ML-DFT (r2SCAN) gives a GaAs$_2$O$_6$(10-10) slab [P6$_3$] an ionization potential of 8.0 eV.
ML-DFT (r2SCAN) gives a WSb$_2$O$_6$(001) slab [P2$_1$/c] an ionization potential of 6.8 eV.
ML-DFT (r2SCAN) gives a KSrInTe$_3$(130) slab [Cmcm] an ionization potential of 4.8 eV.
ML-DFT (r2SCAN) gives a Ca$_5$O$_2$(SbO$_4$)$_2$(100) slab [P2$_1$] an ionization potential of 4.8 eV.
ML-DFT (r2SCAN) gives a strontium hexagallate(10-10) slab [P6$_3$mc] an ionization potential of 5.7 eV.
ML-DFT (r2SCAN) predicts that a BaCa$_3$Te$_2$P$_4$(01-1) slab [P-1] has an ionization potential of 4.0 eV.
ML-DFT (r2SCAN) predicts that the (010) surface of MgZr2Ge2O6(BO3)2 [Cc] has an ionization potential of 7.2 eV.
ML-r²SCAN+U gives a CaGdFeAg$_2$O$_7$(11-20) slab [P-6] an ionization potential of 5.8 eV.
ML-DFT (r2SCAN) gives a gallium nitride(001) slab [Amm2] an ionization potential of 6.0 eV.
ML-r²SCAN+rVV10 predicts that a thallium indium disulfide(0001) slab [R-3m] has an ionization potential of 4.5 eV.
ML-r²SCAN+rVV10 gives the (20-1) surface of Cs2LiNbO4 [P21] an ionization potential of 4.5 eV.
ML-DFT (r2SCAN) gives a Zn$_2$SnTe$_4$(114) slab [I-42m] an ionization potential of 5.3 eV.
ML-DFT (r2SCAN) predicts that the (11-22) surface of Sr3Ag4PbF20 [P312] has an ionization potential of 7.8 eV.
ML-r²SCAN+rVV10 gives the (100) surface of Li2NbI2Cl2F6 [P-1] an ionization potential of 6.6 eV.
ML-r²SCAN+rVV10 predicts that a GaScTe$_3$(0001) slab [R-3] has an ionization potential of 5.7 eV.
ML-DFT (r2SCAN) gives an Ag$_2$CdGeTe$_2$S$_2$(100) slab [C2] an ionization potential of 5.1 eV.
ML-DFT (r2SCAN) gives a Na$_2$AlBO$_4$(010) slab [P2$_1$/c] an ionization potential of 4.9 eV.
ML-DFT (r2SCAN) predicts that a scandium aluminate(151) slab [Cmcm] has an ionization potential of 6.5 eV.
ML-r²SCAN+rVV10 predicts that a La$_2$ZnSnSe$_5$(100) slab [Cmc2$_1$] has an ionization potential of 4.9 eV.
ML-DFT (r2SCAN) predicts that a SrGaS$_3$(100) slab [Pbca] has an ionization potential of 5.4 eV.
ML-r²SCAN+rVV10 gives a ZnInSbSe(11-20) slab [R3m] an ionization potential of 4.9 eV.
ML-DFT (r2SCAN) gives a K$_3$GdF$_6$(10-2) slab [P2$_1$/c] an ionization potential of 6.6 eV.
ML-DFT (r2SCAN) gives the (010) surface of NaZn3BrS5 [Cm] an ionization potential of 5.5 eV.
ML-DFT (r2SCAN) predicts that a MgHgCd$_2$S$_4$(102) slab [I-42m] has an ionization potential of 6.3 eV.
ML-DFT (r2SCAN) predicts that a Ba$_7$Zn$_{15}$Sn$_7$TeSe$_{30}$S$_5$(311) slab [Ama2] has an ionization potential of 5.4 eV.
ML-DFT (r2SCAN) predicts that a CoHfN$_2$(110) slab [I-42d] has an ionization potential of 3.7 eV.
ML-r²SCAN+rVV10 gives an AgSrCl$_3$(0001) slab [R-3] an ionization potential of 7.2 eV.
ML-DFT (r2SCAN) gives a NaSiBO$_4$(112) slab [P2$_1$/c] an ionization potential of 6.4 eV.
ML-DFT (r2SCAN) predicts that a RbNbO$_2$(0001) slab [P6$_3$/mmc] has an ionization potential of 2.5 eV.
ML-r²SCAN+rVV10 gives an AlGaAs$_2$(112) slab [P-4m2] an ionization potential of 5.4 eV.
ML-DFT (r2SCAN) predicts that an orthorhombic CsCu$_5$S$_3$(101) slab has an ionization potential of 3.5 eV.
ML-DFT (r2SCAN) predicts that a Ca$_4$TiAs$_4$(110) slab [P-43n] has an ionization potential of 3.4 eV.